# Surrogate-model predictions for possibly hypothetical materials (not calculations)

[ML-DD-r2SCANH with spin-orbit coupling] triclinic Cu2Be3Ga2S2Cl6 (P-1): estimated band gap = 4.31 eV
[ML-HSE06] LaRhSbO (P4/nmm): estimated band gap = 0.00 eV
[ML-HSE06] monoclinic rubidium copper indium chloride (RbCuInCl6) (C2): estimated band gap = 2.95 eV
[ML-HSE06] AlAsTe3 (Pnma): estimated band gap = 0.98 eV